Ba₃Li₂AgAs₃ [P1̄], temp. 300 K / ML-r2SCAN meta-GGA / phonon thermal conductivity κ_ph in grains of size 100 nm: 0.97 W/m-K
hexagonal Zn(0001)/thortveitite-type In₂Si₂O₇(110) stack / ML-r²SCAN+rVV10 with HSE06 band edges (remark: this method failed a lab check) / p-type SBH: 4.13 eV
AsRuSe [P2₁/c] / ML-r2SCAN meta-GGA / E_coh: 4.41 eV per atom
RbZr₂₁Ag₄Te₃Se₃ [P1] / ML-r2SCAN meta-GGA / reflectivity at 633 nm: 50.7 %
Ta2Al3V4Pd6 [Fdd2] / ML-r2SCAN meta-GGA / absorptive part of the interband relative permittivity at 3 eV: 16.2
Si0.3125Ge0.6875/Si0.625Ge0.3125Sn0.0625 on Si0.25Ge0.75(001) / ML-HSE06 + SOC / estimated bandgap of Si₀.₃₁₂₅Ge₀.₆₈₇₅: 0.90 eV
AgYRh₂ [P4/mmm] / ML-r2SCAN meta-GGA / absorptive part of the interband relative permittivity at 2 eV: 17.9
interface of Hg₀.₂₅Zn₀.₂₅Mg₀.₅S with InₓGa₁₋ₓAs (x = 0.3125), strained to GaAs (001) / ML-HSE06 + SOC / estimated bandgap of In₀.₃₁₂₅Ga₀.₆₈₇₅As: 0.87 eV
La₃IrGa₃Ge₂ [P6̄2m] / ML-r2SCAN meta-GGA / L* value: 77.6
Ba₂MnSnO₆ [Fm3̄m] / ML-r²SCANh / energy advantage of parallel spin alignment over the best alternative arrangement: -10 meV per magnetic atom
MgHf₂Mn₆ [C2/m] / ML-r2SCAN meta-GGA / lowest principal unscreened plasma frequency: 1.46 eV
Zr₅Sc₄Mn₅Sn₆O₃₀ [C2/c], temp. 300 K / ML-r²SCAN+U / Λ_median of heat-carrying phonons: 60 nm
RbLiTe [P4/nmm], temp. 300 K / ML-r2SCAN meta-GGA / wavenumber below which vibrational modes carry 90% of the heat current: 77 cm^-1
SrScPd [P4/nmm] / ML-r2SCAN meta-GGA / 700–1350 nm absorption cross section per volume of a sphere in water in the small-particle limit: 6.57 μm²/μm³
Ba₆Ga₄W₂S₉O₉ [C2], temp. 300 K / ML-r²SCAN+U / κ_ph ∥ c: 1.14 W/m-K
Pnma Sb2Se3(100) on Imma Zn2SnO4(001) [spinel (100)] / ML-r²SCAN+rVV10 / shortest film–substrate distance: 2.13 angstrom
MoNb₃O₈ [P2₁/c], Nbᵢ / ML-r²SCAN with HSE06 band edges (remark: further charges may be stable) / (0/−1) CTL below the CBM: 0.08 eV
Cu₂ZnIn₂Se₅ [Cm], temp. 300 K / ML-r²SCAN+rVV10 / four-phonon percentage of the total scattering rate of heat-carrying phonons: 17.9
SrLa₂In₂O₇ [P4₂/mnm] / ML-r2SCAN meta-GGA / Δn: 0.018
FrCd(CO₃)F [P6̄c2] / ML-r2SCAN meta-GGA / maximum shear piezoelectric charge constant: 1.14 pC/N
ScInTe₄ [P6/mmm] / ML-r2SCAN meta-GGA / L* value: 71.9
MgHf₂O₂(PO₄)₂ [Fmm2] / ML-r2SCAN meta-GGA / sub-gap reflectivity R: 0.075
Sr₂RuAgGa [P2₁/m] / ML-r2SCAN meta-GGA / imaginary part of the dielectric function at 633 nm: 14.9
Zr6GeTa2O18 [F222] / ML-DFT (PBEsol) / elastic modulus (E): 194 GPa